Estimated by a model fitted to DFT

1. 4H-SiC, O interstitial carrying total charge +2: ML-predicted r2SCAN migration barrier 2.65 eV